Within ML-r2SCAN with HSE06 band edges, CaBi₂/4H-SiC(0001̄) (remark: this method failed a lab check) is found to have an electron barrier of 2.29 eV.
amorphous Ge14Te50S36 was studied in ML-HSE06 (remark: a learned potential made the glass), where its predicted gap without tail states equals 1.66 eV.
Within ML-r2SCAN, SrV₆Cu₂O₁₈ (strontium vanadium copper oxide) (Pmmm) (remark: without LO-TO splitting) is found to have a highest zone-center phonon of 1047 cm-1.
Within ML-r2SCAN with HSE06 band edges, VPt2 on CdZnTe2(001) (remark: this method failed a lab check) is found to have an electron barrier of 0.86 eV.
Within ML-r2SCAN, KSc(CO₃)₂ (R3̄c) is found to have a hole mass of 3.3 m_e.
The (111̄) surface of K₈Ag₈Bi₇FeCl₄₀ (P1̄) was studied in ML-r2SCAN, where its surface energy equals 0.17 J/m2.
the interface of In₀.₇₅Ga₀.₂₅As₀.₇₅P₀.₂₅ with AlₓGa₁₋ₓAs (x = 0.875), coherently strained to (001)-oriented GaAs was studied in ML-HSE06+SOC (remark: this method failed a lab check), where its hole barrier from the first layer into the second equals 0.61 eV.
The (0001) surface of MgNi3Ga2 (P6/mmm) was studied in ML-PBEsol, where its work function equals 4.42 eV.
Ga₆N₅ (gallium nitride) (C2/m) was studied in ML-r2SCAN, where its resistivity at 300 K equals 34.6 μΩ cm.
Within ML-r2SCAN+rVV10 with HSE06 band edges, Na₂HgO₂(110) (I4/mmm) with a SrTiO₃(110) (Pm3̄m) overlayer is found to have a valence offset (film less substrate) of 0.14 eV.
Within ML-r2SCAN, the (110) surface of intermetallic TiRh₂Be (Fm3̄m) is found to have an adsorption energy of H by r2SCAN of -0.86 eV.
Within ML-r2SCAN and r2SCAN+rVV10, zinc(II) chloride (ZnCl₂) (Ibam) is found to have an electronic permittivity of 2.85.
gallium(III) molybdate (Ga₂Mo₃O₁₂) (C2/c) was studied in ML-r2SCAN, where its electron effective mass equals 5.6 m_e.
the interface of β-(AlₓGa₁₋ₓ)₂O₃ (x = 0.375) with β-AlGaO₃, coherently strained to (2̄01)-oriented β-Al₁.₂₅In₀.₅Ga₀.₂₅O₃ was studied in an ML model of a dielectric-dependent hybrid+SOC (remark: this method failed a lab check), where its electron barrier from the first layer into the second equals 0.25 eV.
MgZnGe2O6 (Pnnm) was studied in ML-r2SCAN, where its mean linear thermal expansion at 300 K equals 8.9 ppm/K.
Ag₈Mo₇Se₁₄S₈ (R3) was studied in ML-r2SCAN, where its predicted band gap equals 0.86 eV.
Within ML-r2SCAN with HSE06's shift, amorphous Te36Nb34W24S6 oxide (remark: a learned potential made the glass; this method failed a lab check) is found to have a predicted Tauc gap of 3.74 eV.
The (101̄1) surface of Y₂Mg₇Ti₂MnO₁₆ (R3̄) was studied in an ML model of the study of adsorption in HSE06 (starting from r2SCAN's structures), where its adsorption energy of H by HSE06 equals -1.39 eV.
Ta₄Ti₆Nb₇C₇ (tantalum titanium niobium carbide) (P31m) was studied in ML-r2SCAN, where its formation energy equals -0.58 eV/atom.
Within ML-r2SCAN, As2S3 (P63cm) is found to have an electronic permittivity by r2SCAN of 6.11.
The (001) surface of O₃As₂S (Immm) was studied in ML-PBEsol, where its surface energy equals 0.05 J/m2.
CaSnO3/K0.5Ag0.5SbO3 on La0.5Y0.5ScO3(001) was studied in an ML model of a dielectric-dependent hybrid+SOC (remark: this method failed a lab check), where its hole barrier from the first layer into the second equals -1.22 eV.
Within ML-r2SCAN, the (1̄11) surface of gallium iron oxide (FeGaO₃) (P1̄) is found to have an adsorption energy of S by r2SCAN of 0.49 eV.
Re(0001) on ZrSiO4(101) (zircon structure) was studied in ML-r2SCAN+rVV10 (remark: this method failed a lab check), where its work of separation equals 1.31 J/m².
Within ML-r2SCAN+rVV10 with HSE06 band edges, the Cu(001)–SrO(001) interface is found to have an electron barrier of 2.20 eV.
Within ML-HSE06, glassy Al₂O₃/La₂O₃-doped SiO₂ (9.3 mol% Al₂O₃ and 7 mol% La₂O₃) (remark: a learned potential made the glass) is found to have a predicted gap with tail states of 5.75 eV.
Within ML-r2SCAN, CuGa₂VN₄ (copper gallium vanadium nitride) (P3̄m1) is found to have a bulk modulus of 212 GPa.
intermetallic TcCu₂Al₈ (Immm) was studied in ML-r2SCAN, where its shear modulus equals 70 GPa.
Within ML-PBEsol, the (112̄2) surface of PdW₂N₃ (palladium tungsten nitride) (P6̄m2) is found to have a surface energy of 2.63 J/m2.
Within ML-r2SCAN+rVV10 with HSE06 band edges, Cu(100)/1L TiS₃ (remark: this method failed a lab check) is found to have an electron barrier of 0.20 eV.
Within ML-PBEsol, Sc₂GeBSe (P6̄m2) is found to have a resistivity at 300 K of 20.1 μΩ cm.
the Ni(001)–MoC(101̄1) interface was studied in ML-r2SCAN+rVV10 (remark: this method failed a lab check), where its work of separation equals 4.34 J/m².